Properties predicted by machine learning for real and hypothetical materials (not simulated directly):

Fe2Te3O12 in No. 122, (110) facet, from the bulk band edges by ML-HSE → VBM depth below vacuum 10.08 eV
stannite Cu2CoSiS4, (100) facet, from the bulk band edges by ML-r²SCAN → VBM depth below vacuum 5.82 eV
SnSe2S6 in No. 5, (001) facet, from the bulk band edges by ML-HSE → VBM depth below vacuum 6.27 eV
Hg3V2O6 in C2/m, (101) surface, from the bulk band edges by ML-HSE → VBM depth below vacuum 6.74 eV
BaMgMoO5 in No. 194, (10-12) facet, from the bulk band edges by ML-HSE → VBM depth below vacuum 7.35 eV
Ba2GaCu3Se2S3 in No. 115, (001) facet, from the bulk band edges by ML-r²SCAN → VBM depth below vacuum 4.43 eV
Ag8Bi7CrF32 in No. 12, (201) facet, from the bulk band edges by ML-r2SCAN+U → VBM depth below vacuum 6.27 eV
Si33C31 in No. 6, (011) facet, from the bulk band edges by ML-HSE → VBM depth below vacuum 5.58 eV
LaScSe3 in Pnma, (121) surface, from the bulk band edges by ML-HSE → VBM depth below vacuum 5.75 eV
FeInO3 in No. 33, (210) facet, from the bulk band edges by ML-HSE → VBM depth below vacuum 7.44 eV
Nd2O2Se in I4/mmm, (001) surface, from the bulk band edges by ML-r²SCAN (remark: 4f levels left out) → VBM depth below vacuum 6.42 eV
B7AlSb8 in No. 216, (210) facet, from the bulk band edges by ML-r2SCAN+rVV10 → VBM depth below vacuum 4.54 eV